Q: What does ML-HSE06 + spin-orbit coupling give for a Si₀.₅₃₁₂₅Ge₀.₄₀₆₂₅Sn₀.₀₆₂₅/Ge heterostructure, strained to Ge (110) (remark: this method failed a lab check)?
A: The valence band offset ΔE_v (positive if lower in Ge) is -0.29 eV.